Estimates from a network trained on simulations for real and hypothetical materials:

Ba0.5Pb0.5TiO3/La0.5Y0.5ScO3 on LaScO3(001) by an ML model of a dielectric-dependent hybrid + spin-orbit coupling (remark: this method failed a lab check) => E$_v$(Ba$_{0.5}$Pb$_{0.5}$TiO$_3$) - E$_v$(La$_{0.5}$Y$_{0.5}$ScO$_3$) 0.81 eV
Mg2VRh5Si2 [P4/mbm] by ML-r2SCAN, quasi-harmonic to first order => mean linear thermal expansion coefficient at room temperature from r2SCAN 9.5 10⁻⁶/K
amorphous Mo38La29Ta23P10 oxide by ML-r2SCAN+rVV10 (remark: a learned potential made the glass) => formation energy per atom -2.94 eV/atom
interface between FeIr and a-Al$_2$O$_3$, with 7 O/nm² at the interface by ML-r2SCAN meta-GGA (remark: a learned potential made the glass) => unrelaxed W$_{sep}$ 1.73 J/m^2
a-Al$_{0.9}$Mg$_{0.1}$O$_{1.45}$ gate dielectric on 1L MoS$_2$ by ML-r2SCAN with hybrid band edges (remark: a learned potential made the glass; this method failed a lab check) => E$_c$(Al$_{0.9}$Mg$_{0.1}$O$_{1.45}$) - E$_c$(MoS$_2$) 2.38 eV
In2TeS4 [I4/m], S vacancy by ML-DD-RSH-CAM (remark: further charges may be stable) => (+/0) donor level above the valence band 0.81 eV
CaZrO$_3$/LaYO$_3$ heterojunction, (001) orientation, at the in-plane lattice constant of Sr$_{0.5}$Pb$_{0.5}$Hf$_{0.5}$Sn$_{0.5}$O$_3$ by an ML model of a dielectric-dependent hybrid + spin-orbit coupling (remark: this method failed a lab check) => E$_c$(LaYO$_3$) - E$_c$(CaZrO$_3$) 1.24 eV
FeLi$_4$N$_2$Ni [P-3m1, trigonal] by ML-r2SCAN meta-GGA => bulk modulus K 74 GPa
amorphous Zr$_{33.5}$Al$_{1.8}$O$_{55}$N$_{9.7}$ by ML-r2SCAN with HSE06's shift (remark: a learned potential made the glass; this method failed a lab check) => predicted optical band gap (Tauc) 3.81 eV
H$_6$K$_2$O$_{10}$STe [C2/c, monoclinic] by ML-r2SCAN meta-GGA (remark: without LO-TO splitting) => highest Γ-point phonon frequency 3491 cm⁻¹
As2Pd3Se8 [Pbam] by ML-r2SCAN meta-GGA => modulus of rigidity (G) 10.3 GPa
Fe2Pt3Al [Cmmm], (131) surface by ML-r2SCAN meta-GGA => WF 4.85 eV